Surrogate-model predictions for possibly hypothetical materials (not simulated directly):

ML-r²SCAN+rVV10 run on CsNaCa2Al2Ge2Te2 [P-1, #2] finished: mean lattice thermal conductivity with one isotope of each element at 300 K by the Boltzmann equation in r2SCAN = 1.29 W/(m K)
ML-r2SCAN meta-GGA run on HfMg16Pd2Rh5Au [Pmm2, #25] finished: plasma frequency = 3.76 eV
ML-r²SCAN+rVV10 run on non-crystalline Ta2O5-SiO2-Lu2O3 (molar ratio 50:36.1:13.9) (remark: a learned potential made the glass) finished: density = 6.69 g/cm³
ML-GW (G₀W₀@r²SCAN) run on Ca2Ge5N8 [P21, #4] finished: predicted band gap = 4.11 eV